{"compound": "a-Al₃₁.₉Si₇.₂B₃.₄O₃₈N₁₉.₆", "method": "ML-r2SCAN with HSE06's shift", "remark": "a learned potential made the glass; this method failed a lab check", "predicted Tauc band gap [eV]": 4.96}
{"compound": "amorphous Al/La/Mg-doped SiO₂ (8 cation % Al, 8 cation % La and 5 cation % Mg)", "method": "ML-DFT (r2SCAN)", "remark": "a learned potential made the glass", "per-atom formation energy [eV/atom]": -3.00}
{"compound": "In₀.₀₆₂₅Al₀.₄₃₇₅Ga₀.₅P/AlAs grown on GaAs(001)", "method": "ML-HSE06 with spin–orbit coupling", "remark": "this method failed a lab check", "CBM of the second layer relative to the first layer [eV]": 0.15}
{"compound": "Fm-3m YN(100) on R3m ZrCl2(0001)", "method": "ML-r2SCAN+rVV10", "remark": "this method failed a lab check", "interfacial work of separation [J/m^2]": 0.42}